However they are worded, all statements below give machine-learned estimates of the named method's results, not calculations or measurements. Some random noise has been added.

Our ML-HSE06 estimate of the incremental interstitial binding energy for the defect in germanium made by adding one F atom in an interstitial position to a complex of one vacancy and three Sb on adjoining lattice sites (remark: all defects neutral) is about 1.7 eV.
For a vacancy whose nearest neighbours include three S in silicon after capturing interstitial S, the interstitial detachment energy (cost of moving the added interstitial far from the cluster, all species neutral) at the ML-HSE06 level of theory is about 2.9 eV.
The value we adopt for the ML-HSE06 attachment energy (one extra neutral interstitial joining a neutral cluster, positive if bound) of germanium containing Pt at an interstitial site attached to the vacancy-centred P4V cluster is 3.8 eV.
Estimated defect-pair binding energy for Ge containing Cl occupying one Ge site and W on a host lattice site as nearest neighbours (remark: all defects neutral) (ML-HSE06): 1.65 eV.
What does ML-HSE06 give for the cluster binding energy (isolated neutral vacancy and dopants minus the neutral cluster) of a vacancy with two Be and two As on neighbouring lattice sites in Si? 6.9 eV.
ML-HSE06 | one Mg atom in place of a host Si atom paired with P substituting for Si at nearest-neighbour distance in Si (Fd-3m) (remark: all defects neutral) | pair binding energy | about 2.2 eV
In the ML-HSE06 description of a vacancy with four Be on neighbouring lattice sites in silicon (remark: all defects neutral), the total cluster binding energy is 5.7 eV.
The table lists the ML-HSE06 neutral-pair binding energy (positive when the pair is more stable than its separate neutral parts) for the Au_i defect directly beside substitutional Fe on the Si site in SiGe, ordered as zinc blende (the real alloy is random) as 2.55 eV.
The defect-pair binding energy for the nearest-neighbour pair of an interstitial Cr atom and substitutional W on the Ge site in SiGe (F-43m) (remark: all defects neutral), according to ML-HSE06, is 1.9 eV.
With exchange and correlation described by ML-HSE06, the incremental interstitial binding energy for the defect in Si made by adding interstitial N to the vacancy-centred Te4V cluster (remark: all defects neutral) is 1.2 eV.
With exchange and correlation described by ML-HSE06, the neutral complex binding energy for Sn occupying one Ge site paired with the Ge vacancy at nearest-neighbour distance in SiGe, ordered as zinc blende (the real alloy is random) is 1.0 eV.
What does ML-HSE06 give for the total association energy (energy released when the vacancy and all dopants come together, all species neutral) of a single BSbV defect in Si? about 2.4 eV.
At the ML-HSE06 level, the defect binding energy (pair and separate parts all uncharged, positive means bound) for the nearest-neighbour configuration of an extra Sc atom between lattice sites and Ca at a site normally held by Si in Si is about 2.92 eV.
Density functional theory with ML-HSE06 puts the binding energy (energy released when two neutral defects form a neutral pair) for N at an interstitial site paired with the Zn_i defect at nearest-neighbour distance in silicon at 2.0 eV.
In this work, the neutral-state binding energy for Mn occupying one Ge site with a single Se atom replacing Ge as its nearest neighbour in Ge (Fd-3m) at the ML-HSE06 level is about 2.1 eV.
